Learned estimates of DFT results (not simulated directly):

Calculations on Pd3Se4 (Fd-3m) with ML-DFT (r2SCAN) yield a CIELAB lightness of 82.1.
Calculations on Ni18Ir3Pd2Rh4 (Immm) with ML-DFT (r2SCAN) yield a Weiss temperature θW of 791 K.
Calculations on Ag2Bi2O2TeS (P4mm) with ML-DFT (r2SCAN) yield an electron effective mass mn* (density of states) of 0.27 m_e.
With ML-DD-r2SCANH with spin-orbit coupling, we obtain for Ca6HfO8 (Fm-3m) a minimum direct energy gap less the fundamental gap with the dielectric-dependent hybrid DD-r²SCANH of 0.007 eV.
With ML-DFT (r2SCAN), we obtain for MoTi2Se4 (C2/m) a saturation magnetisation μ_0M_s of 0.008 T.
With ML-DFT (r2SCAN), we obtain for Ag3GeP6W4Au12 (P4/mmm) an imaginary part of the interband dielectric function at 1.5 eV of 28.2.
Calculations on VFe5CuS9 (Aea2) with ML-DFT (r2SCAN) yield a luminous transmittance of a 10 nm thick film of 35.1 %.
Calculations on Rb3Mn2F7 (I4/mmm) with ML-r2SCAN+U and HSE06 yield an ionic dielectric constant ε_ion of 5.9.
With ML-DFT (r2SCAN), we obtain for ZrSc2Ru5Co2 (Cmmm) a density of states at the Fermi level of 0.78 per eV per atom.
With ML-r2SCAN with HSE06's shift, we obtain for amorphous HfO2-ZrO2-Al2O3-Nb2O5 (molar ratio 68.9:20:6.1:5) (remark: a learned potential made the glass; this method failed a lab check) a refractive index at a wavelength of 633 nm of 2.103.
With ML-DFT (r2SCAN), we obtain for RbAuMg (Immm) a predicted E_gap with SO coupling of 0.01 eV.
With ML-DFT (r2SCAN), we obtain for Mg8Hg3ZnS12 (P1) an effective hole mass for density of states calculations of 3.09 m_e.